Compound, Space group, Case, Functional, Remark, Result
Ca2Cu7In3, P2/m, -, ML-r2SCAN, -, G 37.5 GPa
Ge/Si0.15625Ge0.84375 on GaAs(001), -, -, ML-HSE06 + SOC, this method failed a lab check, VBO (first layer relative to the second layer) 0.12 eV
"Ga0.375Al0.625As/silicon heterojunction, coherently strained to (001)-oriented GaAs", -, -, ML-HSE06 + SOC, this method failed a lab check, VBO (first layer relative to the second layer) -0.24 eV
YIn3O6, "C2, #5", "In_i center, at the allowed chemical potentials that minimize its formation energy", ML-r2SCAN with HSE06 band edges, further charges may be stable, defect formation energy at mid-gap 0.29 eV
ZnTe, F-43m, "Te migration by the vacancy mechanism, charge: -2, path: the easiest", ML-HSE06 on a learned potential's paths, -, barrier height for migration 1.82 eV
LaVO4, "I41/amd, #141", "N_O center, at the allowed chemical potentials that minimize its formation energy", ML-r2SCAN with HSE06 band edges, further charges may be stable, defect formation energy at mid-gap 2.80 eV
Sr6CdC(BO3)6, "R-3, #148", -, ML-HSE06, -, predicted band gap 5.77 eV
"In0.4375Ga0.5625As0.3125Sb0.6875/InSb0.125P0.875 heterojunction, coherently strained to (001)-oriented InAs", -, -, ML-HSE06 + SOC, this method failed a lab check, CBO (second layer relative to the first layer) -0.11 eV
PdGa2, Fm-3m, (110) surface, ML-r2SCAN, -, E_surf 1.04 J m-2
amorphous Ge21Si5Se39S35, -, -, ML-HSE06, a learned potential made the glass, predicted electronic band gap ignoring tail states 2.73 eV
Ca2AuAs, "Fm-3m, #225", -, ML-r2SCAN, -, clamped-ion permittivity ε_∞ computed with the r2SCAN functional 30.6
ordered Mg0.5Zn0.5Se, "Pmn21, #31", "Al_Zn center, at the allowed chemical potentials that minimize its formation energy", ML-r2SCAN+rVV10 with HSE06 band edges, further charges may be stable, defect formation energy at mid-gap -0.35 eV
cubic barium sulfide (100)/rhombohedral KPrO2(10-14) heterostructure, -, -, ML-r2SCAN+rVV10 with HSE06 band edges, 4f levels left out, VBO (film relative to the substrate) 0.54 eV
amorphous scandium oxide gate dielectric on 1L molybdenum disulfide, -, -, ML-r2SCAN with hybrid band edges, a learned potential made the glass; this method failed a lab check, "conduction band offset (CBO, the insulator relative to the semiconductor) 2.79 eV"
Hf2Cr9Co2AsP6, "P3m1, #156", -, ML-HSE06 with spin-orbit coupling, -, predicted band gap 0.00 eV
amorphous Si0.46K0.46Ca0.08O0.941N0.193, -, -, ML-r2SCAN+rVV10, a learned potential made the glass, E_form -2.46 eV atom⁻¹
amorphous Hf52Al30Zr18 oxide, -, -, ML-r2SCAN, a learned potential made the glass, total dielectric constant (electronic + ionic) 17.1
Rb5AsS4F2, "Cm, #8", -, ML-HSEsol, -, formation energy from the elements -1.53 eV atom⁻¹
Ga13Sb12Se13, "P3, #143", -, ML-r2SCAN, -, G 12.9 GPa
Pt11Pd4Cd9, "Cmmm, #65", "neutral Va_Cd center, Cd-rich conditions", ML-r2SCAN, -, defect formation energy 1.94 eV
C15H16AlN3O, "P-1, #2", -, ML-r2SCAN+rVV10, -, G 5.6 GPa
CuMnGeS4, "Imma, #74", -, ML-HSE06, -, predicted band gap 0.00 eV
Sr2TeH2O6, "P21/c, #14", "neutral Va_Te center, Te-rich conditions", ML-r2SCAN, -, defect formation energy 8.21 eV
VCd3Co20Ir6, "Imma, #74", -, ML-LDA, -, incompressibility 237 GPa
Rb2ZrO3, "Cmcm, #63", -, ML-r2SCAN, -, effective mass of a hole (m*_h) 2.90 mₑ
CaHNbO4·2H2O, "Cc, #9", -, ML-r2SCAN and r2SCAN+rVV10, -, ion-clamped dielectric constant 3.01
Ba7SrIn8O20, "Pnc2, #30", -, ML-r2SCAN, -, CBM effective mass 0.33 mₑ
CrTeAs2Se3, "P321, #150", -, ML-r2SCAN, -, CBM effective mass 0.78 mₑ
Na8Li4Be3F18, "I-4m2, #119", -, ML-r2SCAN, -, incompressibility 51.3 GPa
Cs2CaBaCl6(11-2) surface, "P21/c, #14", -, ML-r2SCAN+rVV10, -, ionization energy 6.75 eV
"Zn0.75Mg0.25O/Zn0.8125Cd0.1875O heterojunction, coherently strained to (10−10)-oriented ZnO", -, -, ML-HSE06 + SOC, this method failed a lab check, VBO (first layer relative to the second layer) -0.27 eV
Zr2NBr2, "P-3m1, #164", -, ML-HSE06, -, predicted band gap 0.00 eV